In3GaP4 (P-43m) was studied in ML-r2SCAN meta-GGA, where its mean lattice thermal conductivity with one isotope of each element at 300 K by the Boltzmann equation in r2SCAN equals 49 W/(m K).
Within ML-r2SCAN meta-GGA, Y2InN3 (C2/c, No. 15) is found to have a mean lattice thermal conductivity with one isotope of each element at 300 K by the Boltzmann equation in r2SCAN of 4.0 W/(m K).
Within ML-r2SCAN meta-GGA, Cd2HgGeTe4 (I-42m, No. 121) is found to have a mean lattice thermal conductivity with one isotope of each element at 300 K by the Boltzmann equation in r2SCAN of 0.84 W/(m K).
LaCr2Cd2GaO8 (P2_1/c, No. 14) (at 300 K) was studied in ML-r²SCAN+U, where its isotopically pure lattice thermal conductivity equals 3.5 W/(m K).
Within ML-r²SCAN+U, PuMn4P2H2CO13 (P-1) (at 300 K) is found to have an isotopically pure lattice thermal conductivity of 2.61 W/(m K).
Within ML-r2SCAN meta-GGA, CdGaSbTe (I2_12_12_1, No. 24) (at 300 K) is found to have an isotopically pure lattice thermal conductivity of 4.9 W/(m K).
Sn5Rh6Pb4S20 (P-1, No. 2) (at 300 K) was studied in ML-r²SCAN+U, where its isotopically pure lattice thermal conductivity equals 1.41 W/(m K).
Within ML-r2SCAN meta-GGA, Ba4Ca2NdAgTi8O24 (Pm, No. 6) is found to have a mean lattice thermal conductivity with one isotope of each element at 300 K by the Boltzmann equation in r2SCAN of 1.99 W/(m K).
Within ML-r2SCAN meta-GGA, CaY4Si3O13 (P-1, No. 2) (temperature: 300) is found to have a mean lattice thermal conductivity with one isotope of each element at 300 K by the Boltzmann equation in r2SCAN of 1.94 W/(m K).
Within ML-r2SCAN meta-GGA, AgAuSc2O4 (Pbcm, No. 57) (at 300 K) is found to have an isotopically pure lattice thermal conductivity of 11.2 W/(m K).
Within ML-r²SCAN+U, CuSc3O6 (P-1) (at 300 K) is found to have an isotopically pure lattice thermal conductivity of 9.2 W/(m K).
Within ML-r²SCAN+rVV10, ordered CuIn0.875Al0.125SeS (C2, No. 5) (temperature: 300) is found to have a mean lattice thermal conductivity with one isotope of each element at 300 K by the Boltzmann equation in r2SCAN of 4.4 W/(m K).